Formula; Space group; Theory; Result
trigonal Si4GeTe2Ir2Cl6; No. 164; ML-HSE06; electronic permittivity 5.8
interface between Re(0001) and NaTaO3(001); -; ML-r²SCAN+rVV10 with HSE06 band edges; electron barrier 0.3 eV